Output of a DFT surrogate for known or invented materials

Q: What does ML-r²SCAN+rVV10 give for Y3Bi2Se [Immm]?
A: The reflectance at 633 nm is 34.7 %.

Task: estimate the ML-r2SCAN result for intermetallic MgPdPtFe [F-43m, cubic].
Answer: reflectance at 633 nm 56.5 %

Task: estimate the ML-r2SCAN result for AlNi2SnPd2Ru2 [Pm-3, cubic].
Answer: reflectance at 633 nm 61.5 %

Task: estimate the ML-r2SCAN result for BaPd [Pm-3m].
Answer: reflectance at 633 nm 45.4 %

Q: What does ML-r2SCAN give for intermetallic Sr3Cu2Al7 [R-3m, rhombohedral]?
A: The reflectance at 633 nm is 61.5 %.

Task: estimate the ML-r2SCAN result for intermetallic YRh3 [Pm-3n, cubic].
Answer: reflectance at 633 nm 72.0 %

Task: estimate the ML-r2SCAN result for intermetallic Mg4PdPt [I422, tetragonal].
Answer: reflectance at 633 nm 72.1 %

Task: estimate the ML-r2SCAN result for intermetallic Nb3Rh4Ag [Pmma, orthorhombic].
Answer: reflectance at 633 nm 61.0 %

Task: estimate the ML-r2SCAN result for molybdenum carbide (Mo2C) [P-3m1, trigonal].
Answer: reflectance at 633 nm 56.5 %

Task: estimate the ML-r2SCAN result for yttrium vanadium ruthenium silicide (Y2VRu5Si2) [P1, triclinic].
Answer: reflectance at 633 nm 55.4 %

Task: estimate the ML-r2SCAN result for Hf4InGeC2 [P-6m2, hexagonal].
Answer: reflectance at 633 nm 52.1 %

Task: estimate the ML-r2SCAN result for Ca12Mg21In12Ag4Sn7 [P4/nmm, tetragonal].
Answer: reflectance at 633 nm 58.5 %

Task: estimate the ML-r2SCAN result for intermetallic CaBe5VRe6 [Pmm2, orthorhombic].
Answer: reflectance at 633 nm 57.7 %

Task: estimate the ML-r2SCAN result for Sr3Re2Ni3P6Pd3 [P1, triclinic].
Answer: reflectance at 633 nm 46.5 %

Q: What does ML-r2SCAN give for intermetallic Zr4RhZn3 [P4/mmm, tetragonal]?
A: The reflectance at 633 nm is 58.1 %.

Task: estimate the ML-r2SCAN result for intermetallic HfMoRu6 [P4/mmm, tetragonal].
Answer: reflectance at 633 nm 67.1 %

Q: What does ML-r2SCAN give for lanthanum iron palladium germanide (LaFePdGe2) [I-4m2, tetragonal]?
A: The reflectance at 633 nm is 47.9 %.

Task: estimate the ML-r2SCAN result for ZnIn2Co6Cu2Pd4 [P2/m, monoclinic].
Answer: reflectance at 633 nm 63.2 %

Task: estimate the ML-r2SCAN result for Ca2NiAg3 [Fmmm].
Answer: reflectance at 633 nm 60.9 %

Q: What does ML-r2SCAN give for intermetallic MgNi2In [Fm-3m, cubic]?
A: The reflectance at 633 nm is 52.0 %.

Task: estimate the ML-r2SCAN result for Sr6V5ReO18 [P4/mmm].
Answer: reflectance at 633 nm 15.8 %

Q: What does ML-r2SCAN give for intermetallic La2Ni6Zn [P-3m1, trigonal]?
A: The reflectance at 633 nm is 57.2 %.

Task: estimate the ML-r2SCAN result for calcium gold phosphide (Ca2Au2P) [Immm, orthorhombic].
Answer: reflectance at 633 nm 47.1 %

Q: What does ML-r2SCAN give for Sc8AsSe4La3 [R-3m]?
A: The reflectance at 633 nm is 45.3 %.

Task: estimate the ML-r2SCAN result for CoScCr2 [P4/mmm].
Answer: reflectance at 633 nm 49.2 %

Task: estimate the ML-r2SCAN result for LaY3ScZn5Pd10 [Ima2, orthorhombic].
Answer: reflectance at 633 nm 55.8 %

Task: estimate the ML-r2SCAN result for gold indium antimonide (Au3In2Sb) [Cmcm, orthorhombic].
Answer: reflectance at 633 nm 74.7 %

Task: estimate the ML-r2SCAN result for Cr3Ga6Ni9Au5N [P-42m].
Answer: reflectance at 633 nm 56.0 %

Q: What does ML-r2SCAN give for TiReMo2 [Pmma]?
A: The reflectance at 633 nm is 59.6 %.

Q: What does ML-r²SCAN+rVV10 give for ordered Si0.75Ge2.25Sb [R-3m, rhombohedral]?
A: The reflectance at 633 nm is 46.9 %.

Task: estimate the ML-r2SCAN result for MnZn13GaAg2Pd11 [P21].
Answer: reflectance at 633 nm 66.3 %

Q: What does ML-r2SCAN give for Mg8Mn6Be2Si2Ni3 [P4/mmm, tetragonal]?
A: The reflectance at 633 nm is 59.6 %.